Surrogate-model predictions

Compound & Method & Remark & Ideal work of separation [J m⁻²] \\
\hline
rhombohedral MoB$_2$(10-14)/tetragonal BaTiO$_3$(110) & ML-predicted r2SCAN+rVV10 & this method failed a lab check: work of separation & 1.4 \\